{"compound": "amorphous Si-Te-S (27 at.% Te and 16 at.% S, balance Si)", "method": "ML-r2SCAN+D3", "remark": "a learned potential made the glass", "formation energy E_f [eV atom⁻¹]": -0.13}
{"compound": "amorphous As40Se26Te34", "method": "ML-r2SCAN+D3", "remark": "a learned potential made the glass", "formation energy E_f [eV atom⁻¹]": 0.06}
{"compound": "amorphous Mg52Sb35Ta13 oxide", "method": "ML-r2SCAN", "remark": "a learned potential made the glass", "formation energy E_f [eV atom⁻¹]": -2.50}
{"compound": "amorphous Si19S81", "method": "ML-r2SCAN+D3", "remark": "a learned potential made the glass", "formation energy E_f [eV atom⁻¹]": -0.33}